Machine-learning estimates, not calculations

We ran ML-estimated r2SCAN+rVV10 on a L21 Co₂FeAl (110)/tetragonal Ti₅Se₄ (100) stack and found that its work of separation is 1.81 J/m².
When a FeB-type zirconium monogermanide (010)/pyrochlore calcium pyroniobate (110) stack is calculated with ML-estimated r2SCAN+rVV10 (remark: this method failed a lab check: work of separation), the work of separation is 1.21 J/m².
When a cubic holmium monotelluride (100)/cubic titanium nitride (100) stack is calculated with ML-estimated r2SCAN+rVV10, the work of separation is 1.05 J/m².
When a fcc aluminum (110)/hexagonal zirconium diboride (112̄0) stack is calculated with ML-estimated r2SCAN+rVV10, the work of separation is 3.1 J/m².
When the cerium (111)/tantalum pentoxide (111) interface is calculated with ML-estimated r2SCAN+rVV10 (remark: this method failed a lab check: a work of adhesion's change between two substrates), the work of separation is 2.14 J/m².
When an orthorhombic CaTi₂O₄ (010)/hexagonal titanium (101̄1) stack is calculated with ML-estimated r2SCAN+rVV10, the work of separation is 4.05 J/m².
When the gallium (010)/calcium oxide (110) interface is calculated with ML-estimated r2SCAN+rVV10 (remark: this method failed a lab check: a work of adhesion's change between two substrates), the work of separation is 1.52 J/m².
When RuAl(110) on IrO2(101) (rutile structure) is calculated with ML-estimated r2SCAN+rVV10 (remark: this method has passed no lab check, and failed one on pairs that react), the work of separation is 3.66 J/m².